Estimated by a model fitted to DFT

{"compound": "orthorhombic CrB(010) on cubic BeSe(110)", "method": "ML-predicted r²SCAN+rVV10", "remark": "this method failed a lab check: work of separation", "W_sep [J m⁻²]": 1.79}
{"compound": "orthorhombic CsS(011) on hexagonal CaP(10-10)", "method": "ML-predicted r²SCAN+rVV10", "W_sep [J m⁻²]": 0.53}
{"compound": "P63/mmc Nb4AlC3(0001) on P4/mmm CuAu(110)", "method": "ML-predicted r²SCAN+rVV10", "W_sep [J m⁻²]": 4.17}
{"compound": "cubic MgTe2(110) on tetragonal InGaAs2(100) [zincblende (110)]", "method": "ML-predicted r²SCAN+rVV10", "W_sep [J m⁻²]": 0.66}
{"compound": "TaN(10-11) (P-62m) on tetragonal ScVO4(100)", "method": "ML-predicted r²SCAN+rVV10", "remark": "this method failed a lab check: work of separation", "W_sep [J m⁻²]": 1.75}
{"compound": "I4/mmm NbPd3(001) on R-3m Sb(0001)", "method": "ML-predicted r²SCAN+rVV10", "W_sep [J m⁻²]": 1.84}
{"compound": "cubic MnSe(100) on tetragonal InGaSb2(100) [zincblende (110)]", "method": "ML-predicted r²SCAN+rVV10", "W_sep [J m⁻²]": 0.49}
{"compound": "Fm-3m Rh(111) on P63/mcm Zr5Al3C(0001)", "method": "ML-predicted r²SCAN+rVV10", "W_sep [J m⁻²]": 5.08}
{"compound": "cubic SrTl(111) on hexagonal Mg(0001)", "method": "ML-predicted r²SCAN+rVV10", "W_sep [J m⁻²]": 1.27}
{"compound": "distorted antiperovskite Ca3AsN(100) on cubic SrTiO3(110)", "method": "ML-predicted r²SCAN+rVV10", "W_sep [J m⁻²]": 0.83}
{"compound": "rhombohedral KPrTe2(10-14) on hexagonal BaNiO3(11-20)", "method": "ML-predicted r²SCAN+rVV10", "W_sep [J m⁻²]": 1.2}
{"compound": "O-ended delafossite-type PtCoO2(0001) covered by Be(0001)", "method": "ML-predicted r²SCAN+rVV10", "remark": "this method has passed no lab check, and failed one on pairs that react", "W_sep [J m⁻²]": 3.94}